Surrogate-model predictions for possibly hypothetical materials (not calculations).

Q: What does ML-r2SCAN+rVV10 give for C10H16N10OS2 [P-1, no. 2]?
A: The electron effective mass m* is 7 mₑ.

Q: What does ML-r2SCAN+U+rVV10 give for CdInVCl6 [C2, no. 5]?
A: The electron effective mass m* is 6 mₑ.

Q: What does ML-r2SCAN give for CoSc2HfO6 [R3, no. 146]?
A: The electron effective mass m* is 19 mₑ.

Task: estimate the ML-r2SCAN result for CaCrGaO5 [C2/c, no. 15].
Answer: electron effective mass m* 1.9 mₑ

Q: What does ML-r2SCAN give for Cs3Al4B2PbO6F11 [R3c, no. 161]?
A: The electron effective mass m* is 1.6 mₑ.

Q: What does ML-r2SCAN give for Ta7NbV7BiO40 [P-1, no. 2]?
A: The electron effective mass m* is 1.1 mₑ.

Task: estimate the ML-r2SCAN result for Ba5Yb8Zn4O21 [I4/m, no. 87].
Answer: electron effective mass m* 43 mₑ

Task: estimate the ML-r2SCAN+rVV10 result for KLiBaCl4 [P21/m, no. 11].
Answer: electron effective mass m* 0.6 mₑ